Output of a DFT surrogate (not first-principles results)

Crystal; Space group; System; Method; Remark; Result
GdO16PaZr6; I-4m2; -; ML-r2SCAN meta-GGA; -; high-frequency relative permittivity 5.05
B8Ti5Zn; P-6m2; -; ML-r2SCAN meta-GGA; -; plasma energy 3.22 eV
CoSi2(111) [Fm-3m]/Bi4O7(010) [P-1] contact; -; -; ML-r²SCAN+rVV10 with HSE06 band edges; this method failed a lab check; n-type barrier height 0.79 eV
1L GaTe contacted by ZrTe2; -; -; ML-r²SCAN+rVV10 with HSE06 band edges; this method failed a lab check; n-type barrier height 1.38 eV
Sr2Cu3Sn5; P-4m2; -; ML-r2SCAN meta-GGA; -; plasma energy 4.32 eV
CdO5Sn2; Cmcm; -; ML-r2SCAN meta-GGA; -; isotope-pure κph at T = 300 K, averaged over directions (BTE, r2SCAN) 5.2 W/mK
TlCoF4·H2O; C2/c; -; ML-r²SCAN+U; -; mh 7.3 m0
GaLiS2; Pmc21; Mg on Li's site; ML-HSE06 hybrid DFT; further charges may be stable; (0/1+) CTL above the VBM 3.51 eV